compound; space group; case; method; mean in-plane tensile surface stress [N/m]
Au12V36C25; Cm, No. 8; (010)-oriented surface; ML-r2SCAN; 2.0
In2GdAg3O6; C2/m, No. 12; (010)-oriented surface; ML-r2SCAN; 0.6
Zn5PdSr6; Immm, No. 71; (001)-oriented surface; ML-r2SCAN; 0.2
barium tellurate (BaTeO4); Pnma, No. 62; (121)-oriented surface; ML-r2SCAN; 0.5
BeCdSe2; I-42d, No. 122; (102)-oriented surface; ML-r2SCAN; 0.2
ZnPt3C; Pm-3m, No. 221; (211)-oriented surface; ML-r2SCAN; 2.4
indium (In); P63/mmc, No. 194; (10-10)-oriented surface; ML-r2SCAN; 0.7
ZnS; Fm-3m; (100) surface; ML-r2SCAN; 1.5
BeZn3S4; P-43m, No. 215; (100)-oriented surface; ML-r2SCAN+rVV10; -0.5
Ir2La3; R-3, No. 148; (0001)-oriented surface; ML-r2SCAN; 1.0
CuCaLi3S3; R3m, No. 160; (0001)-oriented surface; ML-r2SCAN; 0.2
Sn3Fe; Pnma, No. 62; (001)-oriented surface; ML-r2SCAN+rVV10; 0.4
potassium lutetium double molybdate (KLuMo2O8); P-1, No. 2; (001)-oriented surface; ML-r2SCAN; 0.2
BiPd3; Pmma, No. 51; (111)-oriented surface; ML-r2SCAN; 2.0
RuAsS; P21/c, No. 14; (001)-oriented surface; ML-r2SCAN; -0.6
VTaO5; Pnma, No. 62; (101)-oriented surface; ML-r2SCAN; 0.3
Ca5Ge6; Immm; (011) surface; ML-r2SCAN; 0.5
CsZn4B3O9; P2/c, No. 13; (010)-oriented surface; ML-r2SCAN; -0.3
CoAgSe2; P63/mmc, No. 194; (11-20)-oriented surface; ML-r2SCAN+U; 0.2
CoSiHgS6F8; R-3, No. 148; (10-11)-oriented surface; ML-r2SCAN+rVV10; 0.1
Sn2H3I; P-3m1; (0001) surface; ML-r2SCAN; 0.1
BiPtNp; F-43m, No. 216; (110)-oriented surface; ML-r2SCAN; 1.3
BiAg9S25; C2, No. 5; (10-1)-oriented surface; ML-r2SCAN+U; 0.1
Nd2Zn6Si3Ge3Ru3; P21/m; (100) surface; ML-r2SCAN; 1.3